Surrogate-model predictions

Fm-3m ZrB12(100) on Cmcm ZrSi2(001) by ML-estimated r2SCAN+rVV10 -> work of separation W_sep 2.82 J m-2
Pnnm CrB4(100) on Pnma PtSi(011) by ML-estimated r2SCAN+rVV10 -> work of separation W_sep 4.08 J m-2
Y2BiO2(001)/ScPt3(100) junction by ML-estimated r2SCAN+rVV10 -> work of separation W_sep 3.63 J m-2
Hf3Te2(001)/NbGa3(112) junction by ML-estimated r2SCAN+rVV10 -> work of separation W_sep 0.92 J m-2
YSF(0001)/CuGaSe2(110) junction by ML-estimated r2SCAN+rVV10 -> work of separation W_sep 0.32 J m-2
cubic CdS(100)/Sc2O2S(0001) junction by ML-estimated r2SCAN+rVV10 -> work of separation W_sep 0.43 J m-2
hexagonal La(0001)/IrGe4(10-11) junction by ML-estimated r2SCAN+rVV10 -> work of separation W_sep 2.87 J m-2
Pb(111)/TaB2(10-12) junction by ML-estimated r2SCAN+rVV10 -> work of separation W_sep 2.24 J m-2
HgPo(100)/ThGe(100) junction by ML-estimated r2SCAN+rVV10 -> work of separation W_sep 1.4 J m-2
Cu(110)/Co2MnAl(110) junction by ML-estimated r2SCAN+rVV10 -> work of separation W_sep 3.35 J m-2
Pnnm RuAs2(001) on P-62m SrAs(10-10) by ML-estimated r2SCAN+rVV10 -> work of separation W_sep 1.71 J m-2
TaC(100)/Y2BiO2(103) junction by ML-estimated r2SCAN+rVV10 -> work of separation W_sep 1.38 J m-2
fcc Co(110)/Al(110) junction by ML-estimated r2SCAN+rVV10 -> work of separation W_sep 4.12 J m-2
Ni(100)/Bi4Si3O12(100) junction by ML-estimated r2SCAN+rVV10 (remark: this method failed a lab check: work of separation) -> work of separation W_sep 1.54 J m-2
TiW(110) [bcc (110)]/W5Si3(100) junction by ML-estimated r2SCAN+rVV10 -> work of separation W_sep 3.42 J m-2
I4/mcm Ta2B(001) on P-3m1 Ag2F(10-10) by ML-estimated r2SCAN+rVV10 -> work of separation W_sep 3.37 J m-2
LaOF(100)/tetragonal HfO2(100) junction by ML-estimated r2SCAN+rVV10 -> work of separation W_sep 1.5 J m-2
Cmcm Fe3Al2Si4(010) on Fm-3m Li2S(111) by ML-estimated r2SCAN+rVV10 (remark: this method failed a lab check: work of separation) -> work of separation W_sep 0.95 J m-2
Ta3AlC2(0001)/GdGaO3(110) junction by ML-estimated r2SCAN+rVV10 (remark: this method failed a lab check: work of separation) -> work of separation W_sep 2.61 J m-2
LuN(100)/Sr2TiO4(001) junction by ML-estimated r2SCAN+rVV10 -> work of separation W_sep 0.78 J m-2
I41md NbP(103) on Pm-3m ScRh3(110) by ML-estimated r2SCAN+rVV10 -> work of separation W_sep 4.09 J m-2
KCl(100)/KBr(100) junction by ML-estimated r2SCAN+rVV10 -> work of separation W_sep 0.4 J m-2
Ca(111) on SrF2(110) (fluorite structure) by ML-estimated r2SCAN+rVV10 (remark: this method failed a lab check: a work of adhesion's change between two substrates) -> work of separation W_sep 0.57 J m-2
PtAl(111)/AlTi4N3(0001) junction by ML-estimated r2SCAN+rVV10 -> work of separation W_sep 4.63 J m-2
NdPdBi(100)/monoclinic HfO2(10-1) junction by ML-estimated r2SCAN+rVV10 -> work of separation W_sep 1.25 J m-2
P63/mmc Zn(0001) on Fddd InOF(011) by ML-estimated r2SCAN+rVV10 (remark: this method failed a lab check: work of separation) -> work of separation W_sep 0.72 J m-2
Pm-3m Sr3BiN(110) on I-42m NiSi3P4(102) by ML-estimated r2SCAN+rVV10 -> work of separation W_sep 1.18 J m-2
P-3m1 Ta2C(01-11) on R-3 SbI3(01-12) by ML-estimated r2SCAN+rVV10 (remark: this method failed a lab check: work of separation) -> work of separation W_sep 1.82 J m-2
P6/mmm BaAg5(11-21) on I4/mcm Ba3SiO5(110) by ML-estimated r2SCAN+rVV10 (remark: this method failed a lab check: work of separation) -> work of separation W_sep 1.08 J m-2
P-43m Cu3NbS4(110) on Fm-3m Rb2Se(110) by ML-estimated r2SCAN+rVV10 -> work of separation W_sep 1.11 J m-2
AuSn4(001)/Ag2GeS3(010) junction by ML-estimated r2SCAN+rVV10 (remark: this method failed a lab check: work of separation) -> work of separation W_sep 0.77 J m-2
ZnO(11-20)/LiAlSi(110) junction by ML-estimated r2SCAN+rVV10 -> work of separation W_sep 1.47 J m-2